SnBr2 bilayer by ML-r2SCAN+rVV10 (remark: this method failed a lab check) → work of adhesion 0.21 J/m^2
MnISe3 bilayer by ML-r2SCAN+rVV10 (remark: this method failed a lab check) → work of adhesion 0.30 J/m^2
bilayer VRuTe4 by ML-r2SCAN+rVV10 (remark: this method failed a lab check) → work of adhesion 0.38 J/m^2
bilayer Y2Si2O5(OH)4 by ML-r2SCAN+rVV10 (remark: this method failed a lab check) → work of adhesion 0.49 J/m^2
As2S3 bilayer by ML-r2SCAN+rVV10 (remark: this method failed a lab check) → work of adhesion 0.26 J/m^2
CuTe2I bilayer by ML-r2SCAN+rVV10 (remark: this method failed a lab check) → work of adhesion 0.30 J/m^2
CrCd2S4 bilayer by ML-r2SCAN+rVV10 (remark: this method failed a lab check) → work of adhesion 0.37 J/m^2
PbAs2Se4 bilayer by ML-r2SCAN+rVV10 (remark: this method failed a lab check) → work of adhesion 0.32 J/m^2
HfNCl bilayer by ML-r2SCAN+rVV10 (remark: this method failed a lab check) → work of adhesion 0.25 J/m^2
bilayer TiHCl by ML-r2SCAN+rVV10 (remark: this method failed a lab check) → work of adhesion 0.26 J/m^2
ScCuP2Se6 bilayer by ML-r2SCAN+rVV10 (remark: this method failed a lab check) → work of adhesion 0.26 J/m^2
LiO2I bilayer by ML-r2SCAN+rVV10 (remark: this method failed a lab check) → work of adhesion 0.35 J/m^2
MoNCl3 bilayer by ML-r2SCAN+rVV10 (remark: this method failed a lab check) → work of adhesion 0.16 J/m^2
double-layer Bi by ML-r2SCAN+rVV10 (remark: this method failed a lab check) → work of adhesion 0.37 J/m^2
bilayer PbS3 by ML-r2SCAN+rVV10 (remark: this method failed a lab check) → work of adhesion 0.34 J/m^2
Ta3GeTe6 bilayer by ML-r2SCAN+rVV10 (remark: this method failed a lab check) → work of adhesion 0.36 J/m^2